Surrogate-model predictions

With ML-predicted HSE06, we obtain for the 1NN complex of S substituting for Si with the K_i defect in Si-I (remark: shallow levels aren't counted) a transition level for +2/+1 relative to the VBM of 0.13 eV.